Read every value below as a machine-learned estimate of what the stated method would give, not as a calculation or measurement. Some random noise has been added.

The surrogate HSE06 result for the E_bind (neutral pair from neutral constituents, energy released on pairing) of Si-site vanadium paired with the O vacancy in alpha-quartz SiO2 (P3_221) is about 1.13 eV.
Based on surrogate r2SCAN+rVV10, the relaxed interfacial work of separation for Ga(010) in contact with MgF₂(110) (rutile type) across an interface containing 1.88 ML of C (remark: this method failed a lab check: a work of adhesion's change between two substrates) is estimated at 0.61 J/m2.
Going by surrogate r²SCAN, the segregation energy for the B interstitial at the interface that Si(111) forms with In (remark: an idealized interface) should be -1.9 eV.
For the interface segregation energy of Al substituting for Si at the interface between Nb (bcc) and SiGe(001) (remark: an idealized interface), surrogate r²SCAN yields about -1.1 eV.
